Within ML-r2SCAN with hybrid band edges, a-Hf2Nd2O7 on top of GaN (remark: a learned potential made the glass; this method failed a lab check; 4f levels left out) is found to have an electron barrier of 1.72 eV.
Within ML-HSE06 hybrid DFT, H in an interstitial position (H_{i}) in SrY2S4 (space group Cmcm) (remark: further charges may be stable) is found to have a transition level above valence band (+1/0) of 2.19 eV.
Within ML-r2SCAN+rVV10 with HSE06 band edges, Zn(10-10)/monolayer MoTe2 (remark: this method failed a lab check) is found to have an electron barrier of 0.61 eV.
Within ML-r2SCAN meta-GGA, a (310) slab of GeTaO4 (space group Imma) is found to have a surface energy of 0.68 J/m2.
Dilute-limit Nb incorporation in Os (space group Fm-3m) was studied in ML-r2SCAN meta-GGA, where its heat of solution from its element equals -0.84 eV.
Hf4Ti8Te2C9Se (space group R-3m) was studied in ML-r2SCAN meta-GGA (remark: without LO-TO splitting), where its highest zone-center phonon frequency equals 683 cm-1.
Within ML-r2SCAN meta-GGA, a-Ga0.26Hf0.25Sb0.13Te0.36 (remark: a learned potential made the glass) is found to have a static dielectric constant of 21.2.
Within ML-r2SCAN meta-GGA, Fe36As43 (space group R3) is found to have a formation energy of -0.06 eV/atom.
Within ML-HSE06 + SOC, the interface of InxGa1−xP (x = 0.625) with Hg0.25Zn0.75S0.625Se0.375 (substrate: GaAs(001)) (remark: this method failed a lab check) is found to have a hole barrier from the first layer into the second of 0.49 eV.
Cs2SrZn3F12 (space group R-3m) was studied in ML-r2SCAN meta-GGA, where its plasma frequency equals 1.20 eV.
Within ML-r2SCAN meta-GGA, a (041) slab of La2PtGe2 (space group Cmcm) is found to have a work function of 3.04 eV.
Within ML-HSE06 hybrid DFT, Sm6Ag3SbSe3O19 (space group Cm) (remark: 4f levels left out) is found to have a predicted band gap of 3.65 eV.
a-Si0.37Hf0.32P0.21Ge0.1O2.1 was studied in ML-r2SCAN meta-GGA (remark: a learned potential made the glass), where its static dielectric constant equals 6.80.
Sr4Ca12SnBi3B4 (space group P4/mmm) was studied in ML-r2SCAN meta-GGA, where its plasma frequency equals 1.46 eV.
the NaCl(110)/MgSc2S4(110) heterojunction was studied in ML-r2SCAN+rVV10 with HSE06 band edges, where its valence offset (film less substrate) equals -1.85 eV.
Cr substituting for Mg (CrMg) in sodalite-type Mg4P6N12S was studied in ML-r2SCAN with HSE06 band edges (remark: further charges may be stable), where its transition level above valence band (0/-1) equals 5.19 eV.
Within ML-HSE06 hybrid DFT, K2Rb2Ca3H10 (space group I4/mmm) is found to have a predicted band gap of 4.25 eV.
Within ML-r2SCAN meta-GGA, Sr7Ru4O19 (space group C2/m) is found to have a formation energy of -2.10 eV/atom.
Within ML-r2SCAN+rVV10, Ba3TiAs4 (space group Pnma) is found to have a hole mass of 0.94 m_e.
The antimony–nickel anti-site defect pair in Ti3NiSb2O (space group Fd-3m) (charge: 0) was studied in ML-r2SCAN meta-GGA, where its energy to exchange two nearby atoms equals 3.14 eV.
The (110) surface of MgTaZn2Ni2 (space group F-43m) was studied in ML-RPBE, where its adsorption energy of H by RPBE equals -0.71 eV.
Within ML-r2SCAN meta-GGA, KBaNb2C6 (space group Pm) is found to have a bulk modulus of 87 GPa.
Within ML-r2SCAN meta-GGA, CuZnGaS3 (space group C2221) is found to have a bulk modulus of 83 GPa.
Within ML-r2SCAN+rVV10, Mn3Cu6Ge3Te9SeS2 (space group Cm) (T/K = 300) is found to have an isotopically pure lattice thermal conductivity of 3.13 W/(m K).